Calculated results with some random noise added

Within approximate HSE06, La on Ca's site next to Y on Ca's site in CaF2 (Fm-3m) (remark: the host may rearrange around La_Ca–Y_Ca(-1); the host may rearrange around La_Ca–Y_Ca(-2); at or just beyond a band edge in HSE06) is found to have a transition level above valence band (-1/-2) of 9.8 eV.

Interstitial H beside a missing B atom in cubic BN was studied in approximate HSE06, where its ε(0/-1) measured down from the conduction band edge equals 4.3 eV.

Within approximate HSE06, the Al_Hf-Al_Hf complex in Hf0.5Zr0.5O2 in hafnia's polar orthorhombic form, with Hf and Zr in alternate (001) planes (remark: the host may rearrange around Al_Hf–Al_Hf(0)) is found to have an energy of the 0/-2 transition above the valence band top of 1.28 eV.

Within approximate HSE06, vanadium (V, which isn't a vacancy) on Si's site next to interstitial F in 4H-SiC (P63mc) is found to have a pair binding energy (> 0 is attractive) for n-type limit, EF = Ec of 0.37 eV.

Mo in place of one In atom beside a C_O substitution in bixbyite In2O3 was studied in approximate HSE06 (remark: the host may rearrange around C_O–Mo_In(+8); C_O–Mo_In(+8) may not be converged; C_O–Mo_In(+6) has rearranged away from the named sites; C_O–Mo_In(+6) may not be converged; the host may rearrange around C_O–Mo_In(+6); a level of C_O–Mo_In may be missing), where its +8/+6 level relative to the VBM equals 0.59 eV.

Within approximate HSE06, a vacancy left by a missing O atom and a single O vacancy side by side in cubic Sc2O3 is found to have a binding energy of the pair in charge state +3 of 0.11 eV.

The Sn_Hf-Cu_i complex in monoclinic HfO2 was studied in approximate HSE06 (remark: some electrons of Sn_Hf–Cu_i(-3) may be the host's own; the host may rearrange around Sn_Hf–Cu_i(-3)), where its Fermi-level-dependent binding energy at the conduction band's bottom equals 0.08 eV.

Within approximate HSE06, Sb at a site normally held by Si in the first coordination shell of interstitial H in diamond cubic Si (Fd-3m) is found to have a binding energy of the neutral pair of 1.7 eV.

Within approximate HSE06, Si on Y's site next to a vacancy of O in bixbyite Y2O3 is found to have a thermodynamic charge transition level (+2/+1) from the valence band of 4.3 eV.

A C atom occupying an Al site next to interstitial H in α-Al2O3 was studied in approximate HSE06 (remark: C_Al–H_i(-2) has rearranged away from the named sites; the host may rearrange around C_Al–H_i(-3)), where its ε(-2/-3) − E_V equals 6.46 eV.

Within approximate r2SCAN, the K interstitial carrying total charge +1 in GaAs (F-43m) (zinc-blende) is found to have a hopping barrier for long-range diffusion (in all three dimensions) of 1.52 eV.

The nearest-neighbour configuration of an extra N atom between lattice sites and one Hf atom in place of a host Al atom in w-AlN was studied in approximate HSE06, where its thermodynamic +1/0 level above the valence band equals 1.87 eV.

A vacancy on the Si site next to an O interstitial in zinc-blende SiGe (F-43m) (an ordered alloy) was studied in approximate HSE06 (remark: v_Si–O_i(0) can rearrange into a lower defect; at or just beyond a band edge in HSE06), where its position of the +1/0 level above the VBM equals 0.08 eV.

Within approximate HSE06, the C-on-Si substitution and a single Li interstitial side by side in α-quartz SiO2 (P3221) (remark: C_Si–Li_i can rearrange into a lower defect) is found to have a fixed-charge binding energy for C_Si(0) + Li_i(+1) → C_Si–Li_i(+1) of 0.14 eV.

Within approximate HSE06, the Cl_O-O_i complex in monoclinic ZrO2 (P21/c) (remark: Cl_O–O_i(+5) has rearranged away from the named sites; the host may rearrange around Cl_O–O_i(+5); Cl_O–O_i(+5) may not be converged; the host may rearrange around Cl_O(+3)) is found to have a Fermi-level-dependent binding energy at the host's own trapped hole's level of 0.08 eV.

A Fe atom occupying a Ga site paired with Sc in place of one Ga atom in hexagonal GaN was studied in approximate HSE06, where its +1/0 charge-state transition energy above the VBM equals -0.1 eV.